Compound  Space group  Case  Method  Remark  E_form at the VBM (q = 0) [eV]
SrCaMgP2  P-1  Sr antisite on the Ca site, growth conditions giving the lowest defect formation energy  ML-r2SCAN with HSE06 band edges  further charges may be stable  0.12
MgIn2GeP4  I-42m  Mg on In's site, in the growth that favours it most  ML-r2SCAN+rVV10 with HSE06 band edges  further charges may be stable  1.33
InAl2P3  Cc  Al on In's site, in the growth that favours it most  ML-r2SCAN with HSE06 band edges  further charges may be stable  0.04
Mg2CaCdSe4  I-42m  Li dopant on a Mg site, growth conditions giving the lowest defect formation energy  ML-r2SCAN+rVV10 with HSE06 band edges  further charges may be stable  1.04
high-temperature barium germanate  -  Sn dopant on a Ge site, growth conditions giving the lowest defect formation energy  ML-r2SCAN with HSE06 band edges  further charges may be stable  0.81
Ca5SeS4  C2/m  F dopant on a Se site, growth conditions giving the lowest defect formation energy  ML-r2SCAN with HSE06 band edges  further charges may be stable  1.21
Ac2MgS4  C2/m  Ac vacancy, growth conditions giving the lowest defect formation energy  ML-r2SCAN with HSE06 band edges  further charges may be stable  3.03
Na4Y3PaGaS10  P1  N on S's site, in the growth that favours it most  ML-r2SCAN with HSE06 band edges  further charges may be stable  2.15
olivine-type calcium thiosilicate  -  Pm dopant on a Ca site, growth conditions giving the lowest defect formation energy  ML-r2SCAN with HSE06 band edges  further charges may be stable  1.46
Ca3Zn2Cd4S9  C2  Ca antisite on the Zn site, growth conditions giving the lowest defect formation energy  ML-r2SCAN+rVV10 with HSE06 band edges  further charges may be stable  0.70
MgGeP2  I-42d  P on Ge's site, in the growth that favours it most  ML-r2SCAN+rVV10 with HSE06 band edges  further charges may be stable  1.59
Ga3AlO6  R-3  Si dopant on an Al site, growth conditions giving the lowest defect formation energy  ML-r2SCAN with HSE06 band edges  further charges may be stable  2.62
indium oxyfluoride  P21/c  O antisite on the F site, growth conditions giving the lowest defect formation energy  ML-r2SCAN with HSE06 band edges  further charges may be stable  1.49
strontium gallate  P21/m  Ga self-interstitial, growth conditions giving the lowest defect formation energy  ML-r2SCAN with HSE06 band edges  further charges may be stable  5.49
SrCa2Se3  P-3m1  H interstitial, growth conditions giving the lowest defect formation energy  ML-r2SCAN+rVV10 with HSE06 band edges  further charges may be stable  2.65
Ba2LuBiO6  C2/m  Sn on Bi's site, in the growth that favours it most  ML-r2SCAN with HSE06 band edges  further charges may be stable  0.94
cadmium telluride  P63mc  Po dopant on a Te site, growth conditions giving the lowest defect formation energy  ML-r2SCAN+rVV10 with HSE06 band edges  further charges may be stable  0.14
BiTaO4  P-1  F on O's site, in the growth that favours it most  ML-r2SCAN with HSE06 band edges  further charges may be stable  1.29
Sr5Te4S  I4/mmm  S on Sr's site, in the growth that favours it most  ML-r2SCAN+rVV10 with HSE06 band edges  further charges may be stable  2.37
Lu6Ge4O17  P2/c  Bi dopant on an O site, growth conditions giving the lowest defect formation energy  ML-r2SCAN with HSE06 band edges  further charges may be stable  3.76
Ca6Zn2HgSe9  P2/m  Se vacancy, growth conditions giving the lowest defect formation energy  ML-r2SCAN+rVV10 with HSE06 band edges  further charges may be stable  2.02
barium monoxide  P63/mmc  Cl dopant on an O site, growth conditions giving the lowest defect formation energy  ML-r2SCAN with HSE06 band edges  further charges may be stable  2.12
AgCd2GaTe4  I-42m  N dopant on a Te site, growth conditions giving the lowest defect formation energy  ML-r2SCAN+rVV10 with HSE06 band edges  further charges may be stable  3.80
Cd4TeSe3  Pmm2  Tb on Cd's site, in the growth that favours it most  ML-r2SCAN+rVV10 with HSE06 band edges  further charges may be stable  1.33
TeSe  P1  As dopant on a Se site, growth conditions giving the lowest defect formation energy  ML-r2SCAN+rVV10 with HSE06 band edges  further charges may be stable  0.92
NbZn2PO7  Immm  F dopant on an O site, growth conditions giving the lowest defect formation energy  ML-r2SCAN with HSE06 band edges  further charges may be stable  1.00
Ag6Sn3Bi4Se6S9  P21  Sn vacancy, growth conditions giving the lowest defect formation energy  ML-r2SCAN+rVV10 with HSE06 band edges  further charges may be stable  1.73
indium monoselenide  C2/m  P dopant on a Se site, growth conditions giving the lowest defect formation energy  ML-r2SCAN+rVV10 with HSE06 band edges  further charges may be stable  1.36
HfGe3O8  P1  N dopant on an O site, growth conditions giving the lowest defect formation energy  ML-r2SCAN with HSE06 band edges  further charges may be stable  2.90
yttrium orthophosphate  I41/amd  N dopant on an O site, growth conditions giving the lowest defect formation energy  ML-r2SCAN with HSE06 band edges  further charges may be stable  2.16
anti-La2O3-type Mg3Sb2  -  Se dopant on a Sb site, growth conditions giving the lowest defect formation energy  ML-r2SCAN+rVV10 with HSE06 band edges  further charges may be stable  0.55
In7GaAs8  F-43m  Ga antisite on the In site, growth conditions giving the lowest defect formation energy  ML-r2SCAN+rVV10 with HSE06 band edges  further charges may be stable  -0.06